Rough figures, taken from calculations and perturbed at random

[approximate DFT-HSE06] ferroelectric orthorhombic hafnium oxide, N replacing O next to Sc replacing Hf: binding energy (positive = bound) for (N_O-Sc_Hf) (q = -2) from N_O (q = -1) + Sc_Hf (q = -1) = -0.07 eV
[approximate DFT-HSE06] diamond cubic silicon [Fd-3m], As on a lattice site next to interstitial Ni (remark: As_Si–Ni_i(0) is lower with its parts further apart): binding energy (positive = bound) for (As_Si-Ni_i) (q = 0) from As_Si (q = +1) + Ni_i (q = 0) + e⁻ = -0.52 eV
[approximate DFT-HSE06] diamond-cubic Ge [Fd-3m], Al on Ge's site next to In on Ge's site: binding energy (positive = bound) for (Al_Ge-In_Ge) (q = -1) from Al_Ge (q = -1) + In_Ge (q = -1) + h⁺ = -0.32 eV
[approximate DFT-HSE06] zinc-blende GaAs [F-43m], Cu on Ga's site next to interstitial H: binding energy (positive = bound) for EF = Ev + Eg/2 = 1.55 eV
[approximate DFT-HSE06] α-alumina [R-3c], Hf replacing Al next to Hf replacing Al (remark: some electrons of Hf_Al–Hf_Al(-3) may be the host's own; some electrons of Hf_Al(-2) may be the host's own): binding energy (positive = bound) for (Hf_Al-Hf_Al) (q = -3) from Hf_Al (q = -2) + Hf_Al (q = -1) = 2.36 eV
[approximate DFT-HSE06] periclase (magnesium oxide), Sc replacing Mg next to a vacant Mg site: binding energy (positive = bound) for (Sc_Mg-Va_Mg) (q = +2) from Sc_Mg (q = +1) + Va_Mg (q = +1) = 0.18 eV
[approximate DFT-HSE06] zinc-blende cadmium telluride [F-43m], interstitial H next to interstitial H: binding energy (positive = bound) for (H_i-H_i) (q = 0) from H_i (q = -1) + H_i (q = +1) = 2.88 eV
[approximate DFT-HSE06] baddeleyite (zirconia), Al replacing Zr next to Ge replacing Zr (remark: the host may rearrange around Al_Zr–Ge_Zr(+1)): binding energy (positive = bound) for (Al_Zr-Ge_Zr) (q = +1) from Al_Zr (q = 0) + Ge_Zr (q = +1) = 0.76 eV
[approximate DFT-HSE06] w-aluminum nitride, Li replacing Al next to Si replacing Al: binding energy (positive = bound) for p-type limit, EF = Ev = -0.32 eV
[approximate DFT-HSE06] 4H-SiC [P63mc], Ga on Si's site next to interstitial H: binding energy (positive = bound) for (Ga_Si-H_i) (q = 0) from Ga_Si (q = -1) + H_i (q = +1) = 1.26 eV
[approximate DFT-HSE06] IGZO (InGaZnO4) [P2/m], W replacing In next to a vacant Zn site, ordered alloy (remark: W_In(+3) may not be converged): binding energy (positive = bound) for (W_In-Va_Zn) (q = +1) from W_In (q = +3) + Va_Zn (q = -2) = 2.28 eV
[approximate DFT-HSE06] α-quartz silica [P3221], C replacing Si next to a vacant Si site (remark: C_Si–v_Si(0) may not be converged; C_Si–v_Si can rearrange into a lower defect): binding energy (positive = bound) for (C_Si-Va_Si) (q = 0) from C_Si (q = 0) + Va_Si (q = 0) = 0.59 eV
[approximate DFT-HSE06] hexagonal germanium dioxide, Al replacing Ge next to Y replacing Ge (remark: Al_Ge–Y_Ge can rearrange into a lower defect; Y_Ge can rearrange into a lower defect): binding energy (positive = bound) for (Al_Ge-Y_Ge) (q = -2) from Al_Ge (q = -1) + Y_Ge (q = -1) = -0.99 eV
[approximate DFT-HSE06] h-boron nitride, O replacing N next to interstitial H: binding energy (positive = bound) for (O_N-H_i) (q = +1) from O_N (q = +1) + H_i (q = 0) = 0.24 eV
[approximate DFT-HSE06] ordered Hf0.5Zr0.5O2 [Pc], Si replacing Hf next to Si replacing Hf, ordered alloy: binding energy (positive = bound) for neutral pair from neutral constituents = 0.78 eV
[approximate DFT-HSE06] cubic Sc2O3 [Ia-3], Si on Sc's site next to interstitial H: binding energy (positive = bound) for (Si_Sc-H_i) (q = 0) from Si_Sc (q = +1) + H_i (q = -1) = 0.03 eV